Estimates for ideal, clean interfaces

At the ML-estimated r2SCAN+rVV10 level, PtIn2(111) (Fm-3m) on Cu(100) (Fm-3m) shows a work of separation of 2.1 J/m^2.
According to ML-estimated r2SCAN+rVV10, RuSb2(010) (Pnnm) on HgCdTe2(112) (P-4m2) [zincblende (110)] has a work of separation of 0.6 J/m^2.
According to ML-estimated r2SCAN+rVV10, Na(110) on Ta2C(01−11) (anti-CdI2 structure) (remark: this method has passed no lab check, and failed one on pairs that react) has a work of separation of 1.3 J/m^2.
At the ML-estimated r2SCAN+rVV10 level, I4/mmm WSi2(110) on P-3m1 Ta2C(0001) shows a work of separation of 5.1 J/m^2.